In place of calculations or measurements, all entries below give a machine-learned model's estimate of what the named method would yield. Some random noise has been added.

What does ML-predicted HSE06 give for the total binding energy (fully separated minus clustered, neutral charge states throughout) of a vacancy with two P and one Zn on neighbouring lattice sites in Si-I? 5.2 eV.
The binding energy (positive if they attract) (between neutral defects) for Ag on Si's site next to Mo on Si's site in diamond cubic Si (Fd-3m), according to ML-predicted HSE06, is 0.24 eV.
Here the pairing energy for neutral defects (positive means attraction) for a pair made of a substitutional arsenic atom and a substitutional sulfur atom ($\mathrm{As_{Si}}$–$\mathrm{S_{Si}}$) in silicon (Si) is given by ML-predicted HSE06 as 1.2 eV.
The ML-predicted HSE06 prediction for the interstitial trapping energy of one F atom in an interstitial position added to a cluster of two B substituted next to a vacancy in diamond cubic Si (Fd-3m) (remark: all defects neutral) is about 3.17 eV.
The entry for a gold interstitial defect paired with zirconium at a substitutional site in Si (silicon) records the ML-predicted HSE06 binding energy (positive if they attract) (between neutral defects) as 2.7 eV.
Property: binding energy (neutral pair from neutral constituents, positive means attraction); system: the $\mathrm{Te_{Si}}$-$\mathrm{S_{i}}$ associate in diamond cubic elemental silicon (Fd-3m); ML-predicted HSE06 value: 0.85 eV.
If you need the total neutral-cluster binding energy for a vacancy with three Zn and one S on neighbouring lattice sites in diamond-cubic germanium, ML-predicted HSE06 gives 5.0 eV.
Using ML-predicted HSE06, we find that the E$_{bind}$ (neutral pair from neutral constituents, > 0 is attractive) for the $\mathrm{In_{Ge}}$–$\mathrm{Be_{Si}}$ complex in zinc-blende Si$_{0.5}$Ge$_{0.5}$ (ordered mixed crystal) is 0.7 eV.
Within ML-predicted HSE06, the trap binding energy (last interstitial only, all species neutral, positive if trapped) for diamond-cubic Ge (Fd-3m) containing a single Zn interstitial attached to a vacancy whose nearest neighbours include four P comes to about 4.02 eV.
The predicted association energy (neutral pair from neutral constituents, isolated defects minus complex) for a monovacancy neighboring substitutional zirconium (V_Ge–Zr_Ge) in diamond-cubic Ge (Fd-3m, cubic), using ML-predicted HSE06, is 2.5 eV.
